Estimated by a model fitted to DFT

- Ba3V2O8(0001)/hexagonal GaN(11-20) stack: estimated r2SCAN+rVV10 work of separation 0.72 J/m²
- cubic C(110)/TlF(100) stack: estimated r2SCAN+rVV10 work of separation 0.47 J/m²
- Fm-3m VN(100) on P3m1 CuScS2(11-20): estimated r2SCAN+rVV10 (remark: this method failed a lab check: work of separation) work of separation 0.86 J/m²
- TaSi2(10-10)/Sn(100) stack: estimated r2SCAN+rVV10 work of separation 2.06 J/m²
- cubic CdSe(110)/RbH(100) stack: estimated r2SCAN+rVV10 work of separation 0.56 J/m²
- AlGaAs2(100) [zincblende (110)]/Ag2O(110) stack: estimated r2SCAN+rVV10 work of separation 2.09 J/m²
- Cr5B3(101)/Pb(100) stack: estimated r2SCAN+rVV10 work of separation 2.32 J/m²
- AgLaOS(102)/AgAlSe2(101) stack: estimated r2SCAN+rVV10 work of separation 0.66 J/m²
- CsF(100)/KI(110) stack: estimated r2SCAN+rVV10 work of separation 0.23 J/m²
- CsAgO(110)/Hf2N2S(0001) stack: estimated r2SCAN+rVV10 work of separation 0.44 J/m²
- NiSi(011)/Er(10-11) stack: estimated r2SCAN+rVV10 work of separation 3.76 J/m²
- NbB2(0001)/cubic TaN(100) stack: estimated r2SCAN+rVV10 work of separation 3.64 J/m²
- Pnma Cd2GeAs4(001) on Fm-3m CaO(100): estimated r2SCAN+rVV10 work of separation 0.41 J/m²
- Pm-3m TiRu(110) on P6/mmm CoSn(10-10): estimated r2SCAN+rVV10 work of separation 3.68 J/m²
- Cu3Sn(100)/Cs2GeF6(111) stack: estimated r2SCAN+rVV10 (remark: this method failed a lab check: work of separation) work of separation 0.25 J/m²
- Ta(110)/CuInTe2(110) stack: estimated r2SCAN+rVV10 (remark: this method failed a lab check: work of separation) work of separation 2.33 J/m²